Estimates for ideal, clean interfaces

Crystal	Theory	Remark	W_sep [J m-2]
cobalt disulfide (100) (Pa-3) on calcium hydride iodide (001) (P4/nmm)	ML-predicted r2SCAN+rVV10	this method failed a lab check: work of separation	0.35
LiRhO2(10-14) (R-3m) on KDyS2(10-14) (R-3m)	ML-predicted r2SCAN+rVV10	-	1.14
R-3m NaInSe2(11-20) on Fm-3m BaTe(100)	ML-predicted r2SCAN+rVV10	-	0.5
tantalum(110) (Im-3m) on MgCu2(100) (Fd-3m)	ML-predicted r2SCAN+rVV10	-	3.38
osmium(0001) (P63/mmc) on palladium diarsenide (111) (Pa-3)	ML-predicted r2SCAN+rVV10	-	3.64
Co2MnAl(100) (Fm-3m) on titanium nitride (100) (Fm-3m)	ML-predicted r2SCAN+rVV10	-	3.04
SrHg(100) (Pm-3m) on Ba2Bi2O5(100) (P21/c)	ML-predicted r2SCAN+rVV10	this method failed a lab check: work of separation	1.33
cobalt disilicide (110) (Fm-3m) on Hf3Te2(001) (I4/mmm)	ML-predicted r2SCAN+rVV10	-	0.78
Ce2N2Se(01-11) (P-3m1) on silver sulfate (011) (Fddd)	ML-predicted r2SCAN+rVV10	-	1.18
tellurium(10-10) (P3121) on lanthanum oxychloride (001) (P4/nmm)	ML-predicted r2SCAN+rVV10	-	0.21
niobium digermanide (0001) (P6222) on sodium selenide (111) (Fm-3m)	ML-predicted r2SCAN+rVV10	this method failed a lab check: work of separation	0.95
PdCoO2(01-15) (R-3m) on silica(001) (P41212)	ML-predicted r2SCAN+rVV10	this method failed a lab check: work of separation	2.01
zinc(0001) on zirconium nitride (001)	ML-predicted r2SCAN+rVV10	this method has passed no lab check, and failed one on pairs that react	1.7
YCo5(10-10) (P6/mmm) on rhenium(0001) (P63/mmc)	ML-predicted r2SCAN+rVV10	-	4.38
tantalum digermanide (0001) (P6222) on platinum(111) (Fm-3m)	ML-predicted r2SCAN+rVV10	-	4.49
dizirconium silicide (001) (I4/mcm) on AuZn(100) (Pm-3m)	ML-predicted r2SCAN+rVV10	-	3.56